# Values estimated by a neural network for possibly hypothetical materials (not calculations)

Formula; Space group; System; Functional; Remark; Result
ZnO(000-1)/PtIn2 interface; -; -; ML-r2SCAN; -; γ_int 1.24 J/m²
ScSb3Te6; R-3m; Sn(Sb); ML-DD-RSH-CAM; further charges may be stable; E(1+/0) - E_VBM 0.11 eV
amorphous Si71Al19Nb10 oxide; -; -; ML-r2SCAN; a learned potential made the glass; dielectric constant κ (static) 4.94
Hg0.5625Cd0.4375S0.125Se0.875/Hg0.4375Zn0.0625Mg0.5Se0.3125Te0.6875, pseudomorphic on MgS0.125Te0.875(001); -; -; ML-HSE06 + SOC; this method failed a lab check; VBO (Hg0.5625Cd0.4375S0.125Se0.875 relative to Hg0.4375Zn0.0625Mg0.5Se0.3125Te0.6875) -0.03 eV
In0.5Ga0.5P/GaAs0.75Sb0.25 on GaAs(001); -; -; ML-HSE06 + SOC; this method failed a lab check; CBO (GaAs0.75Sb0.25 relative to In0.5Ga0.5P) -0.14 eV
Pm-3m TmIn3(100) contact on I-42d AgInS2(101); -; -; ML-r2SCAN+rVV10 with HSE06 band edges; "this method failed a lab check; 4f levels left out"; n-SBH -0.03 eV
Cmcm Hf3AlN(001) grown on I-42d CdGeAs2(100); -; -; ML-r2SCAN+rVV10; this method failed a lab check; separation work 2.41 J/m²
amorphous Si45C35Mg20 oxynitride with 43% N; -; -; ML-r2SCAN; a learned potential made the glass; dielectric constant κ (static) 7.32
Na(110) on VC(001) (rock salt structure); -; -; ML-r2SCAN+rVV10; this method failed a lab check; ideal work of separation (W_sep) 1.09 J/m²
Na3AlF6; R3; (01-12) surface, from the bulk band edges; ML-r2SCAN; -; VBM depth below vacuum 8.17 eV
Li2O2; P63/mmc; I(O); ML-HSE06; further charges may be stable; E(1+/0) - E_VBM 1.39 eV
AuAl3O6; I-42m; -; ML-r2SCAN; -; modulus of rigidity 78 GPa
Fm-3m HfO2(110) on P21/c HfO2(10-1); -; -; ML-r2SCAN+rVV10 with HSE06 band edges; -; VBO (film relative to the substrate) 0.03 eV
AlAs0.4375Sb0.5625/In0.375Al0.5Ga0.125As, pseudomorphic on GaSb(001); -; -; ML-HSE06 + SOC; this method failed a lab check; VBO (AlAs0.4375Sb0.5625 relative to In0.375Al0.5Ga0.125As) 0.09 eV
MgS0.5625Se0.4375/In0.75Al0.25P, pseudomorphic on InP(001); -; -; ML-HSE06 + SOC; this method failed a lab check; VBO (MgS0.5625Se0.4375 relative to In0.75Al0.25P) -1.47 eV
Fr2Ga2O(AsO4)2; P-1; -; ML-r2SCAN; -; ΔHf -1.81 eV atom⁻¹